Properties predicted by machine learning for real and hypothetical materials (not calculations)

Pb(OH)I [C2/m] by ML-r2SCAN shifted to the HSE06 gap → refractive index in the long-wavelength limit 2.3
CsRb$_3$In$_3$Ni$_4$AuI$_{24}$ [No. 149] by ML-r2SCAN+U+rVV10 shifted to the HSE06 gap → refractive index in the long-wavelength limit 2.3
aramayoite (Ag$_3$BiSb$_2$S$_6$) by ML-r2SCAN+rVV10 shifted to the HSE06 gap → refractive index in the long-wavelength limit 3.1
double perovskite La$_2$MgHfO$_6$ by ML-r2SCAN shifted to the HSE06 gap → refractive index in the long-wavelength limit 2.0
K$_9$Ti$_6$CuH$_6$Br$_{29}$N$_2$ [No. 73] by ML-r2SCAN+rVV10 shifted to the HSE06 gap → refractive index in the long-wavelength limit 1.9
Nd$_4$Tl$_4$Ag$_8$Se$_3$S$_9$ [No. 62] by ML-r2SCAN shifted to the HSE06 gap with spin–orbit coupling → refractive index in the long-wavelength limit 3.0
BaZr(AsO$_4$)$_2$ [No. 148] by ML-r2SCAN shifted to the HSE06 gap → refractive index in the long-wavelength limit 1.8
TlSrVS4 [P21/m] by ML-r2SCAN+rVV10 shifted to the HSE06 gap → refractive index in the long-wavelength limit 2.5
MgCd$_2$Cl$_6$ (magnesium cadmium chloride) [No. 162] by ML-r2SCAN+rVV10 shifted to the HSE06 gap → refractive index in the long-wavelength limit 1.8
In2BrCl [Pmc21] by ML-r2SCAN+rVV10 shifted to the HSE06 gap → refractive index in the long-wavelength limit 2.6
BaMg$_2$V$_2$O$_8$ (barium magnesium vanadium oxide) [No. 2] by ML-r2SCAN shifted to the HSE06 gap → refractive index in the long-wavelength limit 1.9
MgNiInTaO$_6$ [No. 26] by ML-r2SCAN shifted to the HSE06 gap → refractive index in the long-wavelength limit 2.0
Na(NO$_3$)$_2$ [No. 14] by ML-r2SCAN+rVV10 shifted to the HSE06 gap → refractive index in the long-wavelength limit 1.7
Li$_2$PdCl$_6$ (lithium palladium chloride) [No. 162] by ML-r2SCAN+rVV10 shifted to the HSE06 gap → refractive index in the long-wavelength limit 2.2
LiTlSnF$_6$ (lithium thallium tin fluoride) [No. 149] by ML-r2SCAN shifted to the HSE06 gap → refractive index in the long-wavelength limit 1.53
Ba$_7$SrSn$_{16}$S$_{24}$ (barium strontium tin sulfide) [No. 2] by ML-r2SCAN+rVV10 shifted to the HSE06 gap → refractive index in the long-wavelength limit 2.9
Na$_6$BaO$_4$ (sodium barium oxide) [No. 186] by ML-r2SCAN shifted to the HSE06 gap → refractive index in the long-wavelength limit 1.7
ScAgS$_2$ (scandium silver sulfide) [No. 113] by ML-r2SCAN shifted to the HSE06 gap → refractive index in the long-wavelength limit 2.8
Bi4B6S15 [C2/c] by ML-r2SCAN shifted to the HSE06 gap → refractive index in the long-wavelength limit 2.9
Ca$_2$CO$_4$ [No. 82] by ML-r2SCAN shifted to the HSE06 gap → refractive index in the long-wavelength limit 1.7
Fr$_3$KF$_4$ (francium potassium fluoride) [No. 65] by ML-r2SCAN shifted to the HSE06 gap with spin–orbit coupling → refractive index in the long-wavelength limit 1.55
K2NiCrF7 [Imma] by ML-r2SCAN+U shifted to the HSE06 gap → refractive index in the long-wavelength limit 1.47
MgSiTeO5 [C2/c] by ML-r2SCAN+rVV10 shifted to the HSE06 gap → refractive index in the long-wavelength limit 1.9
Ca3MgNp2N6 [C2/m] by ML-r2SCAN shifted to the HSE06 gap → refractive index in the long-wavelength limit 2.7